Estimated by a model fitted to DFT

* cubic yttrium oxide in Ia3̄, no. 206, S–K defect pair (S_{O}–K_{Y}): ML-HSE06 binding energy E_b (neutral defects, energy cost of separating the pair) 3.05 eV
* silicon-I, Na–Pd defect pair (Naᵢ–Pd_{Si}): surrogate HSE06 binding energy E_b ((Pd_{Si}-Naᵢ)⁺ from Pd_{Si}⁰ + Naᵢ⁺, energy cost of separating the pair) 0.24 eV